ML-DFT (r2SCAN) gives CaSrMgGe2O7 (space group P21) (at 300 kelvin) a phononic part of the thermal conductivity of 1.2 W m⁻¹ K⁻¹.

ML-DFT (r2SCAN) gives TmVSnO8 (space group I41/amd) (at 300 kelvin) a phononic part of the thermal conductivity of 2.8 W m⁻¹ K⁻¹.

ML-DFT (r2SCAN) predicts that Ca2(SO3)(SO4) (space group R-3) (at 300 kelvin) has a phononic part of the thermal conductivity of 1.6 W m⁻¹ K⁻¹.

ML-DFT (r2SCAN) gives Ba6MoO4(SeO4) (space group I41/amd) (at 300 kelvin) a phononic part of the thermal conductivity of 1.2 W m⁻¹ K⁻¹.

ML-r2SCAN+U predicts that CsRbCuPdF6 (space group R3) (at 300 K) has a phononic part of the thermal conductivity of 1.1 W m⁻¹ K⁻¹.

ML-DFT (r2SCAN) gives CaAg2P4O12 (space group P21/c) (at 300 kelvin) a phononic part of the thermal conductivity of 1.2 W m⁻¹ K⁻¹.

ML-DFT (r2SCAN) predicts that TiO(TeO3) (space group Pnma) (at 300 K) has a phononic part of the thermal conductivity of 3.2 W m⁻¹ K⁻¹.

ML-DFT (r2SCAN) gives ScAgSe2 (space group P212121) (at 300 K) a phononic part of the thermal conductivity of 0.8 W m⁻¹ K⁻¹.

ML-DFT (r2SCAN) predicts that K2Pt(IO3)6 (space group R-3) (at 300 kelvin) has a phononic part of the thermal conductivity of 1.4 W m⁻¹ K⁻¹.

ML-DFT (r2SCAN) predicts that Sr2ThBr8 (space group Immm) (at 300 kelvin) has a phononic part of the thermal conductivity of 0.7 W m⁻¹ K⁻¹.

ML-r2SCAN+rVV10 gives Zr3VAsCO8 (space group C2) (at 300 kelvin) a phononic part of the thermal conductivity of 3.2 W m⁻¹ K⁻¹.

ML-DFT (r2SCAN) gives Sr3LaRhO6 (space group R-3c) (at 300 kelvin) a phononic part of the thermal conductivity of 4 W m⁻¹ K⁻¹.

ML-r2SCAN+rVV10 gives BiCl3 (space group P-31m) (at 300 kelvin) a phononic part of the thermal conductivity of 0.8 W m⁻¹ K⁻¹.

ML-DFT (r2SCAN) predicts that Mg6CdBaO8 (space group P21) (at 300 K) has a phononic part of the thermal conductivity of 4 W m⁻¹ K⁻¹.

ML-DFT (r2SCAN) gives Al3Ga3Cu6Te6Se4S2 (space group C2) (at 300 kelvin) a phononic part of the thermal conductivity of 5 W m⁻¹ K⁻¹.

ML-DFT (r2SCAN) gives LaMo2O8 (space group C2/c) (at 300 kelvin) a phononic part of the thermal conductivity of 1.5 W m⁻¹ K⁻¹.

ML-r2SCAN+rVV10 predicts that Se2S (space group P21) (at 300 kelvin) has a phononic part of the thermal conductivity of 1.3 W m⁻¹ K⁻¹.

ML-DFT (r2SCAN) predicts that CaY2PdO6 (space group P21/c) (at 300 kelvin) has a phononic part of the thermal conductivity of 3.0 W m⁻¹ K⁻¹.

ML-DFT (r2SCAN) gives GeFeS (space group Pmn21) (at 300 kelvin) a phononic part of the thermal conductivity of 20 W m⁻¹ K⁻¹.

ML-DFT (r2SCAN) predicts that CoRh(CP)6 (space group Fm-3m) (at 300 K) has a phononic part of the thermal conductivity of 19 W m⁻¹ K⁻¹.

ML-DFT (r2SCAN) gives trigonal BiF3 (at 300 kelvin) a phononic part of the thermal conductivity of 1.4 W m⁻¹ K⁻¹.

ML-DFT (r2SCAN) gives ScF3 (space group Cmcm) (at 300 K) a phononic part of the thermal conductivity of 6 W m⁻¹ K⁻¹.

ML-r2SCAN+U gives Sr4CrMoC8 (space group C2/m) (at 300 kelvin) a phononic part of the thermal conductivity of 5 W m⁻¹ K⁻¹.

ML-r2SCAN+rVV10 gives AgZn2AlSe4 (space group I-42m) (at 300 kelvin) a phononic part of the thermal conductivity of 3.1 W m⁻¹ K⁻¹.

ML-DFT (r2SCAN) predicts that KNaMgO2 (space group C2/c) (at 300 kelvin) has a phononic part of the thermal conductivity of 2.5 W m⁻¹ K⁻¹.

ML-DFT (r2SCAN) predicts that Hf3SnO8 (space group P-43m) (at 300 K) has a phononic part of the thermal conductivity of 4 W m⁻¹ K⁻¹.

ML-r2SCAN+rVV10 predicts that HgGa2S4 (space group I-4) (at 300 kelvin) has a phononic part of the thermal conductivity of 2.5 W m⁻¹ K⁻¹.

ML-DFT (r2SCAN) gives LaAlS3 (space group R3m) (at 300 kelvin) a phononic part of the thermal conductivity of 3.4 W m⁻¹ K⁻¹.

ML-DFT (r2SCAN) predicts that Cu2MnBiSe4 (space group Pmn21) (at 300 kelvin) has a phononic part of the thermal conductivity of 1.4 W m⁻¹ K⁻¹.

ML-DFT (r2SCAN) gives YNbO4 (space group C2/c) (at 300 kelvin) a phononic part of the thermal conductivity of 5 W m⁻¹ K⁻¹.

ML-r2SCAN+U predicts that Li4Fe3GaO8 (space group P-4m2) (at 300 kelvin) has a phononic part of the thermal conductivity of 8 W m⁻¹ K⁻¹.

ML-r2SCAN+rVV10 predicts that Ta2Pt3S8 (space group Pbam) (at 300 kelvin) has a phononic part of the thermal conductivity of 16 W m⁻¹ K⁻¹.